Within ML-DFT (r2SCAN), In0.55Mg0.38Zr0.07O1.345 glass (remark: a learned potential made the glass) is found to have a static dielectric constant of 15.
Within ML-DFT (r2SCAN), Sn0.09Ti0.06Te0.1Se0.75 glass (remark: a learned potential made the glass) is found to have a static dielectric constant of 13.
Within ML-DFT (r2SCAN), amorphous Si91Al9 oxynitride with 30% N (remark: a learned potential made the glass) is found to have a static dielectric constant of 5.4.
Within ML-DFT (r2SCAN), Te0.58Si0.42O2 glass (remark: a learned potential made the glass) is found to have a static dielectric constant of 12.
Ge0.7Zn0.11Ga0.1Si0.09O1.84 glass was studied in ML-DFT (r2SCAN) (remark: a learned potential made the glass), where its static dielectric constant equals 6.9.
hafnium magnesium strontium oxynitride glass (Mg/(Hf+Mg+Sr) = 0.15, Sr/(Hf+Mg+Sr) = 0.07, N/(N+O) = 0.06) was studied in ML-DFT (r2SCAN) (remark: a learned potential made the glass), where its static dielectric constant equals 18.
Ta0.39Nb0.31Ti0.22Sn0.08O2.35 glass was studied in ML-DFT (r2SCAN) (remark: a learned potential made the glass), where its static dielectric constant equals 21.
amorphous Si67P21S12 oxide was studied in ML-DFT (r2SCAN) (remark: a learned potential made the glass), where its static dielectric constant equals 4.2.